Values estimated by a neural network for possibly hypothetical materials (not calculations)

We ran ML-DD-RSH-CAM on an Al dopant on a Mg site (Al_{Mg}) in Mg2HgTe3 (Cc) (remark: further charges may be stable) and found that its ε(+/0) − Ev is 2.4 eV.

We ran ML-r2SCAN with HSE06 band edges on a F dopant on an O site (F_{O}) in BPO4 (boron orthophosphate) (I-4) (remark: further charges may be stable) and found that its ε(+/0) − Ev is 5.3 eV.

When a Nb dopant on a Zr site (Nb_{Zr}) in ZrO2 (zirconium(IV) oxide) (P21/c) is calculated with ML-HSE06 (remark: further charges may be stable), the ε(+/0) − Ev is 3.7 eV.

When a vacancy on the O sublattice (V_{O}) in Ga2Al10O17 (R3m) is calculated with ML-HSE06 (remark: further charges may be stable), the ε(+/0) − Ev is 1.9 eV.

When a vacancy on the O sublattice (V_{O}) in Al3TlInCo3O12 (C2/m) is calculated with ML-HSE06 (remark: further charges may be stable), the ε(+/0) − Ev is 2.1 eV.

We ran ML-HSE06 on a Cl dopant on an O site (Cl_{O}) in V2O3(SeO3)2 (P21/c) (remark: further charges may be stable) and found that its ε(+/0) − Ev is 2.2 eV.

When Te on Se's site in CuSnAsSe3 (P21/m) is calculated with ML-HSE06 (remark: further charges may be stable), the ε(+/0) − Ev is 0.0 eV.

We ran ML-r2SCAN with HSE06 band edges on Sr on Na's site in NaSrP3O9 (P-6c2) (remark: further charges may be stable) and found that its ε(+/0) − Ev is 6.1 eV.